Machine-learning estimates, not calculations

monoclinic ZrO2 in P21/c, nearest-neighbor pair of a vacant oxygen site and phosphorus in place of one oxygen atom
functional: ML-estimated HSE06
stabilization energy of the pair in P_O(-1) + v_O(0) → P_O–v_O(-1): 0.39 eV

4H-SiC, B_C-Na_i complex
functional: surrogate HSE06
remark: shallow levels aren't counted
thermodynamic charge transition level (+1/0) from the valence band: 0.21 eV